None of the values below was calculated or measured; each is a machine-learned estimate of what the named method would yield. Some random noise has been added.

The ML-HSE06 binding energy (neutral pair relative to its separate neutral parts, positive if bound) for Bi at a site normally held by B next to a vacancy left by a missing B atom in cubic BN is 6.3 eV.
Note that the ML-HSE06 pair stabilization energy (energy saved by combining two neutral defects into a neutral complex) for one Ni atom in an interstitial position adjacent to the Ti_i defect in Si2N2O is 1.6 eV.
ML-HSE06 puts the pair stabilization energy (energy saved by combining two neutral defects into a neutral complex) for a pair of adjacent defects in α-Al2O3 comprising an interstitial W atom and C substituting for O at about 6.97 eV.
Note on the Li_Al substitutional defect in the first coordination shell of the Cd-on-Al substitution in LaAlO3: binding energy (neutral pair relative to its separate neutral parts, positive if bound) with ML-HSE06 is about -0.2 eV.
[ML-HSE06] The pair binding energy for one Au atom in an interstitial position with the Sb-on-In substitution as its nearest neighbour in In2O3 (remark: all defects neutral) is about 0.34 eV.
We consider a pair of adjacent defects in fluorite CeO2 comprising Au at an interstitial site and a single Fe atom replacing Ce, for which the ML-HSE06 pair binding strength (energy by which the neutral pair lies below its separate neutral constituents) is about 3.3 eV.
Property: defect-pair binding energy (all species neutral, positive for attraction); system: an extra C atom between lattice sites with an extra Hf atom between lattice sites as its nearest neighbour in bulk 2H-MoS2; ML-HSE06 value: 0.7 eV.
If you need the defect binding energy (pair and separate parts all uncharged, positive means bound) for anatase TiO2 with one Cl atom in place of a host O atom sitting right next to interstitial Cu, ML-HSE06 gives 0.0 eV.
For the Sr_Ti substitutional defect adjacent to the Na interstitial in rutile TiO2, the pair binding energy (neutral charge states, negative if unbound) expected from ML-HSE06 is 3.2 eV.
The ML-HSE06 data give the binding energy (separated minus paired, all defects neutral) for one C atom in an interstitial position as a nearest neighbour of a single B interstitial in ZrO2 (P21/c) as about 3.1 eV.
Evaluating the binding energy (separated minus paired, all defects neutral) for a defect pair in zinc-blende GaP with the S_P substitutional defect next to interstitial Nb with ML-HSE06 gives 0.7 eV.
Using ML-HSE06, we find that the defect-defect binding energy for one Ru atom in an interstitial position and an extra Pd atom between lattice sites side by side in rutile GeO2 (remark: all defects neutral) is 1.08 eV.
The binding energy (cost of moving the two defects far apart, all species neutral) that ML-HSE06 assigns to Ta at a site normally held by B next to N at an interstitial site in cubic BN is about 3.7 eV.
The ML-HSE06 functional places the defect-pair binding energy (all species neutral, positive for attraction) for the 1NN complex of the B interstitial with interstitial Pt in MoS2 (P63/mmc) at 1.4 eV.
Density functional theory with ML-HSE06 puts the pair stabilization energy (energy saved by combining two neutral defects into a neutral complex) for a complex of one S atom in an interstitial position and one Ta atom in an interstitial position at nearest-neighbour separation in ZrO2 (P21/c) at 4.1 eV.
